Task: estimate the ML-DFT (r2SCAN) result for Pd2RhSe4 (space group R-3m).
Answer: bulk modulus 79 GPa

Task: estimate the ML-r2SCAN+U result for YBiCr2O6 (space group R3) (at 300 K).
Answer: κL (isotopically pure) 5.5 W/m-K

Q: What does ML-r2SCAN+rVV10 give for amorphous GaGeTe (atomic ratio Ga:Ge:Te = 13:38:49) (remark: a learned potential made the glass)?
A: The density ρ is 5.42 g/cm³.

Task: estimate the ML-r2SCAN+rVV10 result for cubic MgRh2O4(100) on orthorhombic Tl2BeF4(100) (remark: this method failed a lab check).
Answer: work of separation 1.41 J/m^2

Task: estimate the ML-DFT (r2SCAN) result for Ag2NbV2S6 (space group P-1).
Answer: enthalpy of formation -0.91 eV per atom

Q: What does an ML model of the study of adsorption in HSE06 (starting from r2SCAN's structures) give for the (0001) surface plane of lanthanum pentanickel (LaNi5) (space group P6/mmm)?
A: The HSE06 ΔE_ads(S) is -2.81 eV.

Task: estimate the ML-DFT (r2SCAN) result for Fe3Sc5O12 (space group Cm) (temperature: 300).
Answer: lattice contribution to the thermal conductivity at room temperature (directional average, single isotope per element, r2SCAN + BTE) 10.8 W/m-K

Q: What does ML-DFT (r2SCAN) give for Ca3Y3MnSe8 (space group R-3m)?
A: The G-modulus is 35.3 GPa.

Task: estimate the ML-r2SCAN+rVV10 result for the (10-10) surface plane of ZnNb4S8 (space group P63mc).
Answer: work function φ 4.85 eV

Q: What does ML-r2SCAN+rVV10 give for C13H22O2 (space group P21)?
A: The enthalpy of formation is -0.22 eV per atom.

Task: estimate the ML-r2SCAN+U result for Hf2W5O16 (space group P213).
Answer: hole effective mass 18.8 m0

Task: estimate the ML-r2SCAN+rVV10 result for CuSc5S4 (space group I4/m).
Answer: predicted bandgap energy 0.00 eV

Task: estimate the ML-r2SCAN+rVV10 with HSE06 band edges result for cubic Laves phase PrPt2(110) on a thortveitite-type In2Si2O7(010) substrate (remark: this method failed a lab check; 4f levels left out).
Answer: n-type Schottky barrier height 0.82 eV

Q: What does ML-DFT (r2SCAN) give for a MgIn/GaSb(110) Schottky junction?
A: The interface energy per unit area is 0.29 J/m^2.

Q: What does ML-r2SCAN+U give for PtRu2O6 (space group Pnnm)?
A: The ωp is 1.34 eV.

Task: estimate the ML-r2SCAN+rVV10 result for tetragonal Cu2ZnGeS4(103) on cuprite Cu2O(110) (remark: this method failed a lab check).
Answer: work of separation 1.17 J/m^2